ML estimates (not first-principles results):

ML-r2SCAN run on Mg2Ta6Si3B8 (C2) finished: E_form = -0.60 eV atom⁻¹
ML-r2SCAN+rVV10 with HSE06 band edges run on Au (110)/ML WSi2N4 junction (remark: this method failed a lab check) finished: n-type Schottky barrier = 1.26 eV
ML-HSE06 run on NaTbSe2 (I41/amd), Na-on-Se antisite (Na_Se) (remark: further charges may be stable; 4f levels left out) finished: charge-state transition level (+/0) referenced to the VBM = 2.35 eV
ML-r2SCAN run on Ta2In5Au5 (C2/m), (010)-oriented surface finished: vacuum work function = 4.34 eV
ML-r2SCAN and r2SCAN+rVV10 run on Nb2O5 (P21/m) finished: total (electronic + ionic) dielectric constant = 24.8
ML-r2SCAN run on W (Im-3m), dilute Bi solute finished: enthalpy of solution from the pure element = 3.99 eV
ML-HSE06 + SOC run on In0.1875Ga0.8125Sb/InAs0.875P0.125 on GaAs(001) (remark: this method failed a lab check) finished: valence band offset E_v(first layer) − E_v(second layer) = 0.94 eV
ML-HSE06+D3 run on MgBeSiC2 (P3m1) finished: estimated band gap E_g = 2.26 eV